Estimates for ideal, clean interfaces

{"formula": "PtAl(111)/K(110) interface", "xc": "ML-estimated r2SCAN+rVV10", "interfacial work of separation [J/m^2]": 1.46}